# Learned estimates of DFT results for materials that may not exist

We ran ML-r2SCAN+rVV10 with HSE06 band edges on rhombohedral KBiS2 (10-11) on a monoclinic BiVO4 (010) substrate and found that its valence band step from BiVO4 to KBiS2 is 1.8 eV.
We ran ML-r2SCAN+rVV10 with HSE06 band edges on cubic TlCl (110) on a SiO2 (100) (P4_32_12) substrate and found that its valence band step from SiO2 to TlCl is 2.4 eV.
We ran ML-r2SCAN+rVV10 with HSE06 band edges on P-3m1 Pd3P2S8(0001) on Pm-3m BaSnO3(110) and found that its valence band step from BaSnO3 to Pd3P2S8 is 0.3 eV.
When tetragonal LaCuOSe (100) on a rhombohedral SmSI (0001) substrate is calculated with ML-r2SCAN+rVV10 with HSE06 band edges (remark: 4f levels left out), the valence band step from SmSI to LaCuOSe is 2.2 eV.
We ran ML-r2SCAN+rVV10 with HSE06 band edges on orthorhombic CaMnO3 (010) on a cubic ZnSe (100) substrate, coincidence cell 2 and found that its valence band step from ZnSe to CaMnO3 is -1.3 eV.
When orthorhombic BaBr2 (100) on a cubic AlP (110) substrate is calculated with ML-r2SCAN+rVV10 with HSE06 band edges, the valence band step from AlP to BaBr2 is -1.8 eV.
We ran ML-r2SCAN+rVV10 with HSE06 band edges on rhombohedral InSe (0001) on a triclinic Bi4O7 (010) substrate and found that its valence band step from Bi4O7 to InSe is -0.4 eV.
We ran ML-r2SCAN+rVV10 with HSE06 band edges on tetragonal GeO2 (100) on an orthorhombic Ag3PSe4 (010) substrate and found that its valence band step from Ag3PSe4 to GeO2 is -3.3 eV.
When rhombohedral SrCN2 (01-12) on an orthorhombic Bi2MoO6 (110) substrate is calculated with ML-r2SCAN+rVV10 with HSE06 band edges, the valence band step from Bi2MoO6 to SrCN2 is 1.2 eV.
We ran ML-r2SCAN+rVV10 with HSE06 band edges on Ibam SiSe2(010) on I-42d CuBS2(101) and found that its valence band step from CuBS2 to SiSe2 is -1.3 eV.
We ran ML-r2SCAN+rVV10 with HSE06 band edges on P63mc GaN(11-20) on P63/m Ca5P3O12F(11-20) and found that its valence band step from Ca5P3O12F to GaN is 1.9 eV.
We ran ML-r2SCAN+rVV10 with HSE06 band edges on cubic ScAuSn (110) on a rhombohedral CuRhO2 (10-14) substrate and found that its valence band step from CuRhO2 to ScAuSn is 1.3 eV.
When SiC (100) (F-43m) on a SiC (110) (F-43m) substrate is calculated with ML-r2SCAN+rVV10 with HSE06 band edges, the valence band step from the substrate to the film is 0.0 eV.
When P4mm BaTiO3(210) on C2/c BiO2(111) is calculated with ML-r2SCAN+rVV10 with HSE06 band edges, the valence band step from BiO2 to BaTiO3 is 0.7 eV.
When cubic Mg2Si (111) on a cubic KCl (110) substrate is calculated with ML-r2SCAN+rVV10 with HSE06 band edges, the valence band step from KCl to Mg2Si is 5.1 eV.
We ran ML-r2SCAN+rVV10 with HSE06 band edges on tetragonal CaO2 (001) on a monoclinic Sb2AsS2 (20-1) substrate and found that its valence band step from Sb2AsS2 to CaO2 is -2.0 eV.